Rough figures, taken from calculations and perturbed at random.

If approximate r2SCAN is used for diffusion of interstitial H in bixbyite Y2O3 (q=-1) (remark: The lowest form's or the saddle's largest moves, in the smaller cell and then in HSE06, add up to over 0.8 Å, so HSE06's value is less sure), the resulting 3D migration barrier is 1.75 eV.
Going by approximate r2SCAN+rVV10, the ideal work of separation (unrelaxed) for the Mg(10-10)/monolayer InSe contact should be about 0.0 J m⁻².
For an As–P defect pair (As_N–P_N) in GaN, we find the approximate HSE06 charge-state transition level (2+/+) under the CBM to be 2.06 eV.
For the migration barrier height along [1 0 0] of vacancy-mediated Sr diffusion on the Ti sublattice in anatase TiO2 (q=-6) (remark: The guest and the vacancy have formal charges of one sign, so they may repel, and be kept together only by the definition), approximate HSE06 yields about 2.58 eV.
Note that the approximate HSE06 E_b for neutral defects (energy released on pairing) for Li on Al's site next to Li on Al's site in wurtzite AlN (P63mc) (remark: the host may rearrange around Li_Al–Li_Al(0); Li_Al–Li_Al can rearrange into a lower defect) is 1.20 eV.
In approximate HSE06, the E_b for neutral defects (energy released on pairing) associated with a Mg–Zn defect pair (Mg_Al–Zn_Al) in alpha-Al2O3 (R-3c, rhombohedral) is about 0.89 eV.
If you need the electron barrier height shift for Al for Si in plane 1 (site 2, with 1 Ti, 2 Ge and 2 Si as neighbours) at a contact of amorphous Ti0.33(Si,Ge)0.67 on Si0.5Ge0.5, sample 2, approximate r2SCAN (Ansatz, on VASP's structure, k points: 4) gives about 0.20 eV.
We report the approximate r2SCAN monovacancy formation energy for vacancy-mediated Co diffusion on the Ta sublattice in bcc Ta as about 3.0 eV.
